Output of a DFT surrogate for materials that may not exist

amorphous Am1O0.91N0.39 on GaN was studied in ML-r2SCAN with hybrid band edges (remark: a learned potential made the glass; this method failed a lab check), where its electron barrier equals 0.59 eV.

Within ML-r2SCAN, a neutral v(Sr) center in Sr4Cu3Cd (space group Pmm2, #25) (Sr-rich) is found to have a formation energy of 1.62 eV.

a tetragonal Rb2HgO2 (001)/orthorhombic BaAu2P4 (001) junction was studied in ML-r2SCAN+rVV10 with HSE06 band edges, where its valence offset (film less substrate) equals -0.44 eV.

a (0001)-oriented GaAlTe2 surface (space group P63mc, #186) (from the bulk band edges) was studied in ML-HSE06, where its ionization potential equals 4.97 eV.

amorphous Ga2Zr2O7 in contact with Si was studied in ML-r2SCAN with hybrid band edges (remark: a learned potential made the glass; this method failed a lab check), where its electron barrier equals 0.78 eV.

Ba18Al3FePd3Rh5 (space group P4/mmm) was studied in ML-r2SCAN, where its plasma frequency equals 1.51 eV.

Within ML-r2SCAN+rVV10 with HSE06 band edges, the trigonal Sb2Te (0001)/orthorhombic Ta3I7 (110) interface (remark: this method failed a lab check) is found to have an electron barrier of 0.41 eV.

melt-quenched amorphous Si0.86La0.07Ta0.07O1.66N0.23 was studied in ML-HSE06 (remark: a learned potential made the glass), where its estimated gap with tail states equals 4.40 eV.

Within ML-r2SCAN, LaCuS2 (space group P21/c, #14) is found to have an electronic permittivity of 8.3.

melt-quenched amorphous As52Si24Sb24 was studied in ML-r2SCAN (remark: a learned potential made the glass), where its static dielectric constant equals 18.2.

A Mn(Ni) center in Mg6NiO8 (space group Fm-3m, #225) was studied in an ML model of the study of a defect (r2SCAN, against HSE06's band edges, with one trapped carrier's self-interaction removed) (remark: further charges may be stable), where its defect's formation energy in mid-gap, under the growth that favours it equals 0.26 eV.

Within ML-HSE06, CsRbGeSeO2 (space group Imma) is found to have an estimated band gap of 3.69 eV.

Within ML-HSE06, melt-quenched amorphous S90Te6Ge4 (remark: a learned potential made the glass) is found to have an estimated gap without tail states of 2.89 eV.

Bi3GaO6 (space group P21/c, #14) was studied in ML-r2SCAN, where its electronic permittivity equals 6.54.

Within ML-rev-vdW-DF2, Zn2Ga2Bi (space group I4/mmm, #139) is found to have an estimated band gap of 0.00 eV.

TbAs3Se6 (space group P21/m) was studied in ML-r2SCAN+rVV10, where its mean electron effective mass equals 0.33 electron masses.

Within ML-r2SCAN, a (01-1)-oriented Na3Si3N5 surface (space group P-1, #2) is found to have an ionization potential of 3.25 eV.

A vanadium-on-Hg antisite in mercury(II) metavanadate (space group C2/m, #12) was studied in ML-HSE06 (remark: further charges may be stable), where its transition level above valence band (+1/0) equals 2.53 eV.

Rh at infinite dilution in iridium (space group Fm-3m, #225) was studied in ML-r2SCAN, where its heat of solution from its element equals -0.09 eV.

Interstitial Ni in Sr4Te2As2O11 (space group P4122) was studied in an ML model of the study of a defect (r2SCAN, against HSE06's band edges) (remark: further charges may be stable), where its defect's formation energy in mid-gap, under the growth that favours it equals 2.31 eV.

orthorhombic V3B4 (001) on tetragonal MnPd (001) was studied in ML-r2SCAN+rVV10 (remark: this method failed a lab check), where its work of separation equals 4.01 J/m².

melt-quenched amorphous Nb2O5–HfO2 (41.8 mol% Nb2O5, 58.2 mol% HfO2) was studied in ML-r2SCAN+rVV10 (remark: a learned potential made the glass), where its formation energy equals -3.18 eV/atom.

Pt (001) deposited on CaO (110) was studied in ML-r2SCAN+rVV10 (remark: this method failed a lab check), where its work of separation equals 2.04 J/m².

Within ML-r2SCAN, a neutral Ca vacancy in Ca8Cd3 (space group P-1) (Ca-rich) is found to have a formation energy of 0.99 eV.

Within ML-r2SCAN+rVV10, amorphous Y44Ge44Al6La6 oxide (remark: a learned potential made the glass) is found to have a Young's modulus of 96 GPa.

a (100)-oriented ThPtAl6 surface (space group P4/mmm, #123) was studied in ML-r2SCAN, where its work function equals 4.28 eV.

MoAgSi2 (space group Pmmn, #59) was studied in ML-r2SCAN, where its shear modulus equals 77 GPa.

Within ML-HSE06, a (211)-oriented Hg3Te2Br2 surface (space group I213, #199) (from the bulk band edges) is found to have an ionization potential of 6.73 eV.

Within ML-r2SCAN+rVV10, ZrSiSe/monolayer HfSe2 is found to have a unrelaxed work of separation of 0.26 J/m².

Within ML-r2SCAN, amorphous Zr86Si14 (remark: a learned potential made the glass; the modulus is about 15% above a fully relaxed glass's) is found to have a Young's modulus of 85 GPa.

melt-quenched amorphous HfO2-ZrO2-TiO2 (molar ratio 53:28:19) was studied in ML-r2SCAN+rVV10 (remark: a learned potential made the glass), where its density equals 7.40 g/cm³.

Within ML-r2SCAN, VNi14Cu (space group P4/mmm, #123) is found to have a bulk modulus of 215 GPa.